Estimates from a network trained on simulations for materials that may not exist (not simulated directly).

| formula | symmetry | theory | valence spin splitting coefficient α [eV Å] |
|---|---|---|---|
| Mg3RuO5 | Cc | ML-r2SCAN with spin–orbit coupling | 0.090 |